Estimates, from a fitted model

Product: VTaGe
ML-estimated shear modulus μ: 119 GPa
In addition, the ML-estimated bulk modulus B of Ni3(SeS3)3H2S (P-1) is 13.4 GPa.